Rough figures, taken from calculations and perturbed at random

Sb occupying one Si site and As on the Si sublattice on neighbouring sites in silicon was studied in approximate HSE06, where its association energy for As_Si(+1) + Sb_Si(+1) → As_Si–Sb_Si(+2) equals -0.19 eV.
The 1NN complex of substitutional C on the N site with S on the N sublattice in hexagonal GaN was studied in approximate HSE06, where its +1/0 level, VBM-referenced equals 0.74 eV.
Within approximate HSE06, the F_O-H_i complex in α-quartz SiO2 [P3221] is found to have a binding energy (positive if they attract) (Fermi level at the valence band's top) of -0.3 eV.
Within approximate HSE06, one C atom in place of a host As atom and a single Ga atom replacing As side by side in zinc-blende GaAs is found to have an energy released by the reaction C_As(-1) + Ga_As(+1) → C_As–Ga_As(0) of 0.75 eV.
One Ca atom in place of a host Al atom adjacent to Ti substituting for Al in alpha-Al2O3 [R-3c] was studied in approximate HSE06, where its binding energy, neutral complex from neutral partners equals 3.42 eV.
Interstitially diffusing In in charge state +1 in β-Si3N4 was studied in approximate r2SCAN, where its hopping barrier for long-range diffusion (along [0 0 1]) equals 0.16 eV.
A nearest-neighbor pair of interstitial hydrogen and a N_B substitution in bulk hexagonal BN was studied in approximate HSE06 (remark: the host may rearrange around N_B(-1)), where its fixed-charge binding energy for N_B(-1) + H_i(-1) → N_B–H_i(-2) equals 2.24 eV.
La(i) with charge +3 in YF3 (orthorhombic) was studied in approximate HSE06 (remark: In r2SCAN a form with the displaced host atom further from the guest, or the host further rearranged, lies up to 0.4 eV below the lowest compact form), where its activation energy for migration (within the (1 0 0) plane) equals 1.59 eV.
Within approximate r2SCAN, migration of interstitial As in C [Fd-3m] (diamond-cubic, charge -1) (remark: The program warned of excitonic_instability at the lowest form or on the highest hop, so an electronic state may not be the lowest; At the highest saddle the closed shell isn't the lowest electronic state; If the spin changes on the way, to 2 unpaired electrons, the barrier in r2SCAN could be as low as 7.31 eV; If the spin changes on the way, to 2 unpaired electrons, the barrier in HSE06 could be as low as 7.57 eV) is found to have a migration barrier (in all three dimensions) of 8.25 eV.
Within approximate HSE06, a complex of La substituting for Hf and Al at a site normally held by Hf at nearest-neighbour separation in monoclinic HfO2 (remark: the host may rearrange around Al_Hf–La_Hf(0)) is found to have a (0/-2) level measured from the valence band maximum of 1.88 eV.
Within approximate HSE06, substitutional Li on the Ga site and In on the Ga sublattice side by side in β-Ga2O3 (remark: the host may rearrange around In_Ga–Li_Ga(+2)) is found to have a reaction energy gain for In_Ga(0) + Li_Ga(+1) + h⁺ → In_Ga–Li_Ga(+2) of 0.71 eV.
Within approximate HSE06, the first-neighbour pair formed by Hf occupying one Al site and Ti at a site normally held by Al in wurtzite AlN is found to have a binding energy (positive if they attract) (between neutral defects) of 1.08 eV.